# Approximate values from a learned model for possibly hypothetical materials (not simulated directly)

GeAsSbTe glass (atomic ratio Ge:As:Sb:Te = 18:36:21:25) by ML-DFT (r2SCAN) (remark: a learned potential made the glass) → static dielectric constant 28.7
Ge20.2Ta7.3Al5.6O66.9 glass by ML-DFT (r2SCAN) (remark: a learned potential made the glass) → static dielectric constant 8.2
GeSbTe glass (atomic ratio Ge:Sb:Te = 7:49:44) by ML-DFT (r2SCAN) (remark: a learned potential made the glass) → static dielectric constant 41.8
amorphous Si47Al30Ca23 oxide by ML-DFT (r2SCAN) (remark: a learned potential made the glass) → static dielectric constant 6.98
Hf–Lu–O–N glass (37.2 at.% Hf, 1.5 at.% Lu, 30.7 at.% O and 30.7 at.% N) by ML-DFT (r2SCAN) (remark: a learned potential made the glass) → static dielectric constant 24.9
Si28Hf5.3O66.7 glass by ML-DFT (r2SCAN) (remark: a learned potential made the glass) → static dielectric constant 4.96
K25.9Ti12Si8.3O53.7 glass by ML-DFT (r2SCAN) (remark: a learned potential made the glass) → static dielectric constant 9.0
Sc25.7Zr8.1B4.6O61.6 glass by ML-DFT (r2SCAN) (remark: a learned potential made the glass) → static dielectric constant 19.3
Si–Mg–Y–B–O–N glass (29.1 at.% Si, 3.4 at.% Mg, 2.6 at.% Y, 2.2 at.% B, 50.1 at.% O and 12.5 at.% N) by ML-DFT (r2SCAN) (remark: a learned potential made the glass) → static dielectric constant 6.07
Hf–Si–O–N glass (23.8 at.% Hf, 11.2 at.% Si, 54.5 at.% O and 10.4 at.% N) by ML-DFT (r2SCAN) (remark: a learned potential made the glass) → static dielectric constant 14.5
Si20.3La11.5Mg5.2O63 glass by ML-DFT (r2SCAN) (remark: a learned potential made the glass) → static dielectric constant 11.0
GeSeS glass (atomic ratio Ge:Se:S = 33:18:49) by ML-DFT (r2SCAN) (remark: a learned potential made the glass) → static dielectric constant 6.51
Nb14.5Mg10.1B6.2La5.4O63.8 glass by ML-DFT (r2SCAN) (remark: a learned potential made the glass) → static dielectric constant 17.0
amorphous In50Zn37W13 oxide by ML-DFT (r2SCAN) (remark: a learned potential made the glass) → static dielectric constant 16.6
amorphous Na38Cu27Si22Mg13 oxide by ML-DFT (r2SCAN) (remark: a learned potential made the glass) → static dielectric constant 8.1
Al–Si–Hf–O–N glass (27.8 at.% Al, 10.7 at.% Si, 4.3 at.% Hf, 28.6 at.% O and 28.6 at.% N) by ML-DFT (r2SCAN) (remark: a learned potential made the glass) → static dielectric constant 10.3
B–Zr–Mg–O–N glass (32.8 at.% B, 9.9 at.% Zr, 2.2 at.% Mg, 23.2 at.% O and 32 at.% N) by ML-DFT (r2SCAN) (remark: a learned potential made the glass) → static dielectric constant 9.9
amorphous Ta47Al29Ni24 oxide by ML-DFT (r2SCAN) (remark: a learned potential made the glass) → static dielectric constant 13.9
amorphous Mo46N18La13C23 at 1.943 g/cm³ by ML-DFT (r2SCAN) (remark: a learned potential made the glass) → static dielectric constant 16.5
GeSeS glass (atomic ratio Ge:Se:S = 11:33:56) by ML-DFT (r2SCAN) (remark: a learned potential made the glass) → static dielectric constant 5.83
Sn25.1Si5.5Mg2.4In1.4O65.6 glass by ML-DFT (r2SCAN) (remark: a learned potential made the glass) → static dielectric constant 12.8
amorphous Al62B38 oxynitride with 69% N by ML-DFT (r2SCAN) (remark: a learned potential made the glass) → static dielectric constant 8.6
melt-quenched amorphous HfO₂–Ta₂O₅–La₂O₃ (69.3 mol% HfO₂, 20.9 mol% Ta₂O₅, 9.8 mol% La₂O₃) by ML-DFT (r2SCAN) (remark: a learned potential made the glass) → static dielectric constant 19.9
Bi22.3Si11.3Nb2.9O63.4 glass by ML-DFT (r2SCAN) (remark: a learned potential made the glass) → static dielectric constant 19.6
amorphous N46Si32O14H8 at 2.983 g/cm³ by ML-DFT (r2SCAN) (remark: a learned potential made the glass) → static dielectric constant 7.19
B19.5Al9.9Ti4.6Si4.2O61.8 glass by ML-DFT (r2SCAN) (remark: a learned potential made the glass) → static dielectric constant 5.66
Si–P–Zr–O–N glass (20.8 at.% Si, 8.8 at.% P, 2.9 at.% Zr, 64.2 at.% O and 3.4 at.% N) by ML-DFT (r2SCAN) (remark: a learned potential made the glass) → static dielectric constant 4.88
Ti19.3Ge14O66.7 glass by ML-DFT (r2SCAN) (remark: a learned potential made the glass) → static dielectric constant 15.0
amorphous Si86Li14 oxide by ML-DFT (r2SCAN) (remark: a learned potential made the glass) → static dielectric constant 4.45
Si–B–O–N glass (26.9 at.% Si, 12.1 at.% B, 39 at.% O and 22 at.% N) by ML-DFT (r2SCAN) (remark: a learned potential made the glass) → static dielectric constant 4.84
amorphous Ga38Al37Zn25 oxide by ML-DFT (r2SCAN) (remark: a learned potential made the glass) → static dielectric constant 10.4
Si–Ti–O–N glass (34.9 at.% Si, 1.5 at.% Ti, 45.9 at.% O and 17.8 at.% N) by ML-DFT (r2SCAN) (remark: a learned potential made the glass) → static dielectric constant 5.44